FeS2 in bilayer form by ML-r2SCAN+rVV10 (remark: this method failed a lab check) -> work of separation 0.50 J/m²
Co3S4 in bilayer form by ML-r2SCAN+rVV10 (remark: this method failed a lab check) -> work of separation 0.48 J/m²
NiW2N2S2 in bilayer form by ML-r2SCAN+rVV10 (remark: this method failed a lab check) -> work of separation 0.36 J/m²
bilayer HfGeTe4 by ML-r2SCAN+rVV10 (remark: this method failed a lab check) -> work of separation 0.35 J/m²
As3I4 in bilayer form by ML-r2SCAN+rVV10 (remark: this method failed a lab check) -> work of separation 0.24 J/m²
bilayer ScI3 by ML-r2SCAN+rVV10 (remark: this method failed a lab check) -> work of separation 0.19 J/m²
Mo6AgSe6 in bilayer form by ML-r2SCAN+rVV10 (remark: this method failed a lab check) -> work of separation 0.36 J/m²
bilayer HfZrS6 by ML-r2SCAN+rVV10 (remark: this method failed a lab check) -> work of separation 0.32 J/m²
NbFeSe4 in bilayer form by ML-r2SCAN+rVV10 (remark: this method failed a lab check) -> work of separation 0.36 J/m²
bilayer In2O5 by ML-r2SCAN+rVV10 (remark: this method failed a lab check) -> work of separation 0.48 J/m²
Mn3Se4 in bilayer form by ML-r2SCAN+rVV10 (remark: this method failed a lab check) -> work of separation 0.46 J/m²
VNi2Te3 in bilayer form by ML-r2SCAN+rVV10 (remark: this method failed a lab check) -> work of separation 0.36 J/m²
YI3 in bilayer form by ML-r2SCAN+rVV10 (remark: this method failed a lab check) -> work of separation 0.17 J/m²
VTe2 in bilayer form by ML-r2SCAN+rVV10 (remark: this method failed a lab check) -> work of separation 0.36 J/m²
ZrCl in bilayer form by ML-r2SCAN+rVV10 (remark: this method failed a lab check) -> work of separation 0.27 J/m²
TaPd2Se2 in bilayer form by ML-r2SCAN+rVV10 (remark: this method failed a lab check) -> work of separation 0.38 J/m²
VRuTe4 in bilayer form by ML-r2SCAN+rVV10 (remark: this method failed a lab check) -> work of separation 0.38 J/m²
CuI2 in bilayer form by ML-r2SCAN+rVV10 (remark: this method failed a lab check) -> work of separation 0.24 J/m²
AgTe2F in bilayer form by ML-r2SCAN+rVV10 (remark: this method failed a lab check) -> work of separation 0.43 J/m²
PbPSe in bilayer form by ML-r2SCAN+rVV10 (remark: this method failed a lab check) -> work of separation 0.34 J/m²
ZrSbI in bilayer form by ML-r2SCAN+rVV10 (remark: this method failed a lab check) -> work of separation 0.29 J/m²
bilayer VNiS4 by ML-r2SCAN+rVV10 (remark: this method failed a lab check) -> work of separation 0.37 J/m²
Bi2Te2S in bilayer form by ML-r2SCAN+rVV10 (remark: this method failed a lab check) -> work of separation 0.29 J/m²
bilayer YCI by ML-r2SCAN+rVV10 (remark: this method failed a lab check) -> work of separation 0.24 J/m²
CoO(OH) in bilayer form by ML-r2SCAN+rVV10 (remark: this method failed a lab check) -> work of separation 0.88 J/m²
bilayer NbFeS3 by ML-r2SCAN+rVV10 (remark: this method failed a lab check) -> work of separation 0.33 J/m²
bilayer ZrTeSe by ML-r2SCAN+rVV10 (remark: this method failed a lab check) -> work of separation 0.29 J/m²
bilayer TiCl3 (space group 151) by ML-r2SCAN+rVV10 (remark: this method failed a lab check) -> work of separation 0.19 J/m²
HfFeTe4 in bilayer form by ML-r2SCAN+rVV10 (remark: this method failed a lab check) -> work of separation 0.36 J/m²
NbTe4Br in bilayer form by ML-r2SCAN+rVV10 (remark: this method failed a lab check) -> work of separation 0.29 J/m²
bilayer Nb3TeCl7 by ML-r2SCAN+rVV10 (remark: this method failed a lab check) -> work of separation 0.24 J/m²
Nb2Te6I in bilayer form by ML-r2SCAN+rVV10 (remark: this method failed a lab check) -> work of separation 0.31 J/m²